Approximate values: calculated results with some random noise added.

The transition level above valence band (+1/-1) that approximate HSE06 assigns to a pair made of hydrogen in an interstitial position and a vacant silicon site in sinoite (Si2N2O) (remark: the host may rearrange around v_Si–H_i(+1); the host may rearrange around v_Si–H_i(-1)) is 1.7 eV.
The short answer is that the approximate HSE06 top of the highest hop in which the guest moves for the nitrogen–vacancy pair moving on the silicon sublattice in 4H-SiC (q=+1) (remark: In r2SCAN a form with the empty site further from the guest, or the host further rearranged, lies up to 0.9 eV below the lowest compact form; In r2SCAN the search met a form with two or more host atoms on other elements' sites, 7.3 eV under the path's top; The program warned of excitonic_instability at the lowest form or on the highest hop, so an electronic state may not be the lowest; At the highest saddle the closed shell isn't the lowest electronic state) is about 7.27 eV.
Approximate r2SCAN+rVV10 with HSE06 band edges predicts the conduction offset (film less substrate) for the I41/amd TbVO4 (110)/4H SiC (10-10) interface (remark: 4f levels left out) to be about -1.30 eV.
Based on approximate HSE06, the partition energy (inside In0.5Ga0.5P less inside GaAs) for a substitutional O impurity (As or P site) at the In0.5Ga0.5P/GaAs(001) interface (1.56×10¹⁴ per cm²) is estimated at -0.70 eV.
For reference, the approximate HSE06 migration barrier (in all three dimensions) for the calcium–vacancy pair moving on the boron sublattice in zinc-blende BAs (q=-4) (remark: The guest and the vacancy have formal charges of one sign, so they may repel, and be kept together only by the definition; The r2SCAN search in 216 sites also met a path whose top is at only about 3.2 eV) is about 3.69 eV.
If approximate r2SCAN is used for antimony hopping between interstitial positions in ordered ferroelectric Hf0.5Zr0.5O2 (q=-1) (remark: In r2SCAN a form with the displaced host atom further from the guest, or the host further rearranged, lies up to 0.4 eV below the lowest compact form), the resulting upper bound on the migration barrier (in all three dimensions) is 3.14 eV.
Density functional theory with approximate PBE0 puts the transition level above valence band (+1/0) for a pair made of hydrogen in an interstitial position and substitutional aluminum on the hafnium site in monoclinic ordered Hf0.5Zr0.5O2 (Pc, an ordered alloy) at 0.89 eV.
Method: approximate HSE06; property: binding energy (positive if they attract) (between neutral defects); structure: a pair made of nitrogen in an interstitial position and nitrogen in an interstitial position in 4H-SiC (remark: N_i can rearrange into a lower defect); value: 2.8 eV.
In the approximate dielectric-dependent hybrid + spin-orbit coupling description of β-Al1.25In0.5Ga0.25O3/β-Al0.5In0.25Ga1.25O3, coherently strained to (010)-oriented β-Al1.25In0.5Ga0.25O3, the electron barrier from the first layer into the second is -0.42 eV.
The table lists the approximate r2SCAN segregation energy at the deepest site for Sb solute in Ru at 500 K as -1.16 eV.
Evaluating the binding energy (positive if they attract) (Fermi level at the conduction band's bottom) for a pair made of hydrogen in an interstitial position and substitutional yttrium on the hafnium site in zircon-type HfSiO4 with approximate HSE06 gives about -0.65 eV.
The approximate HSE06 number for the binding energy (positive if they attract) (between neutral defects) of Al on Si's site next to Y on Zr's site in ZrSiO4 (I41/amd) is -0.01 eV.
We consider Al for Si in plane 3 (site 1, with 4 Si as neighbours) at a contact of amorphous Ti0.50Si0.50 on Si, sample 2, for which the approximate HSE06 + spin-orbit coupling segregation energy from the bulk is about -1.12 eV.
Estimated binding energy (positive if they attract) (between neutral defects) for a pair made of substitutional zinc on the aluminum site and substitutional gallium on the aluminum site in α-Al2O3 (R-3c) (approximate HSE06): about 0.08 eV.
The work of separation that approximate r2SCAN+rVV10 assigns to Cd (0001)/LiYF4 (101) (scheelite type) (remark: this method failed a lab check: a work of adhesion's change between two substrates) is 0.0 J/m².
As for the C-segregated Σ5(310) boundary in Mo (interstitial position 1), the segregation energy per defect with approximate r2SCAN (Ansatz, on a learned potential's structure, mesh ang: 32) comes out at about -2.48 eV.
